Surrogate-model predictions

ML-r2SCAN+rVV10 predicts that CuZn (110) deposited on brookite-structured TiO$_{2}$ (110) (remark: this method failed a lab check: a work of adhesion's change between two substrates) has an ideal work of separation of 0.59 J/m2.
ML-r2SCAN+rVV10 gives TmAu (100) [Pm$\bar{3}$m] on top of Pb$_{3}$O$_{4}$ (100) [Pbam] (remark: this method failed a lab check: work of separation) an ideal work of separation of 3.85 J/m2.
ML-r2SCAN+rVV10 predicts that Dy (0001) [P6$_{3}$/mmc] on top of CuAl$_{2}$ (101) [I4/mcm] has an ideal work of separation of 2.73 J/m2.
ML-r2SCAN+rVV10 gives Zr$_{3}$AlN (010) [Cmcm] on top of MgAg (110) [Pm$\bar{3}$m] an ideal work of separation of 2.82 J/m2.